# Surrogate-model predictions for known or invented materials

According to ML-r²SCAN, Ba2PdAl2 in R-3m has an imaginary permittivity ε″ at 633 nm of 10.5.
At the ML-r²SCAN level, CaIrO3 in R-3c, rhombohedral shows an imaginary permittivity ε″ at 633 nm of 3.1.
According to ML-r²SCAN, Na14Hf21Al8V5 in I4/mmm, tetragonal has an imaginary permittivity ε″ at 633 nm of 18.0.
According to ML-r²SCAN+rVV10, PdSbTiTe3 in P2_1/m, monoclinic has an imaginary permittivity ε″ at 633 nm of 20.9.